Surrogate-model predictions for possibly hypothetical materials

We ran ML-hybrid DFT (HSE06) on PbCoOF5 [Pbcm, #57] and found that its estimated band-gap energy is 2.93 eV.
We ran ML-r2SCAN+rVV10 on Hg2CdMgSeS3 [P1] and found that its shear modulus of elasticity is 15.1 GPa.